Surrogate-model predictions for real and hypothetical materials (not calculations):

| formula | space group | method | absorption cross section per unit volume of a small sphere in water from 700 to 1350 nm [μm²/μm³] |
|---|---|---|---|
| YHo2ScNi5P6 | P-3m1 | ML-r²SCAN | 8.27 |
| Ag$_2$Al$_6$Au | #38 | ML-r²SCAN | 3.42 |
| Mg2TaZn5 | Cmmm | ML-r²SCAN | 4.09 |
| Ir$_4$Th$_3$ | #148 | ML-r²SCAN | 3.89 |
| Ba3Y9Sc12Pd4Au8 | P-62m | ML-r²SCAN | 6.04 |
| MnNiPd$_2$Tl$_2$Zr$_2$ | #115 | ML-r²SCAN | 6.15 |
| Y4SbS3 | Pmmm | ML-r²SCAN+rVV10 | 12.4 |
| Mo$_2$Nb$_2$Nd$_2$S$_4$Se$_2$Te$_7$ | #156 | ML-r²SCAN+rVV10 | 2.28 |